Fm-3m YB12(111) on P42/mnm MoO2(101) was studied in ML-r2SCAN+rVV10 (remark: this method failed a lab check), where its work of separation equals 3.8 J/m². a ZrTe₂ contact to 1L HfS₂ was studied in ML-r2SCAN+rVV10, where its unrelaxed work of separation equals 0.2 J/m². ordered Ba₀.₂₅Ca₀.₇₅EuSi₄N₇ (No. 4) (at T = 300 K) was studied in ML-r²SCAN, where its isotopically pure lattice thermal conductivity equals 4 W/(m K). Within ML-r²SCAN, the Pt(Cd) alloy at 400 K is found to have a free energy of segregation to grain boundaries of -0.2 eV. Within ML-r2SCAN+rVV10, amorphous Ti30N16H24Si30 at 2.616 g/cm³ (remark: a learned potential made the glass) is found to have a Young's modulus of 170 GPa. The S vacancy in ZnBe₄S₅ (No. 119) was studied in ML-HSE (remark: further charges may be stable), where its transition level above valence band (+1/0) equals 1.5 eV. Si₇Ga (No. 225) was studied in ML-r²SCAN, where its formation energy equals 0.1 eV/atom. Within ML-r²SCAN, Zr2ZnIn (P4/mmm) is found to have a plasma frequency of 4.1 eV. CoV₂(112) surface (No. 140) was studied in ML-r²SCAN, where its work function equals 4.0 eV. Within ML-r2SCAN with HSE06 band edges, substitutional N in Si (No. 227) (growth conditions giving the lowest defect formation energy) (remark: further charges may be stable) is found to have a formation energy with Fermi level in mid gap of 3.8 eV. In₂ScPd₃Al₄ (No. 115) was studied in ML-r²SCAN, where its plasma frequency equals 4.5 eV. Within ML-r2SCAN+rVV10, amorphous Hf₀.₅Al₀.₃₄Si₀.₁₆O₀.₇₃N₀.₇₃ (remark: a learned potential made the glass) is found to have a formation energy of -2.4 eV/atom. Within ML-r2SCAN+rVV10, Pm-3m LaCd(100) on Fd-3m MgAl2O4(110) (remark: this method failed a lab check) is found to have a work of separation of 1.8 J/m². Within ML-r2SCAN+rVV10, RbY₅Se₈ (No. 12) (remark: without LO-TO splitting) is found to have a highest zone-center phonon of 236 cm-1. Within ML-r²SCAN, Fr2Ga2Bi4Se5S5 (P1) is found to have an electronic permittivity by r2SCAN of 7.4. YScMg14 (R-3m) was studied in ML-r²SCAN, where its formation energy equals 0.0 eV/atom. Within ML-LDA, WFeN (No. 157) is found to have a shear modulus of 153 GPa. Within ML-r²SCAN, LaTiTaO₆ (No. 5) (remark: without LO-TO splitting) is found to have a highest zone-center phonon of 774 cm-1. Within ML-r²SCAN, Sc₃InB (No. 221) is found to have a resistivity at 300 K of 80 μΩ cm. Within ML-r²SCAN, Rb3LiZn2Si2Te8 (P222) (temperature: 300) is found to have a mean lattice thermal conductivity with one isotope of each element at 300 K by the Boltzmann equation in r2SCAN of 0.5 W/(m K). Within ML-r²SCAN, ordered MgTe₀.₅S₀.₅ (No. 92) is found to have an electronic permittivity of 4.4. the MgS–GaAsP (P fraction 0.3125) heterointerface on GaAs(001) was studied in ML-HSE06+SOC (remark: this method failed a lab check), where its hole barrier from the first layer into the second equals -2.3 eV. Ge-site vanadium in MgGeTe₂ (No. 166) (growth conditions giving the lowest defect formation energy) was studied in ML-r2SCAN+rVV10 with HSE06 band edges (remark: further charges may be stable), where its formation energy with Fermi level in mid gap equals 0.2 eV. Within ML-r²SCAN, the In₂AsP(001)/Ni₂In₃ interface is found to have an interface energy of 0.8 J/m².